Crystal; Space group; Theory; Localised surface plasmon Q factor (−ε_1/ε_2) for 633 nm light
Al3Ga3Pd; P4/mmm, no. 123; ML-r2SCAN; 1.2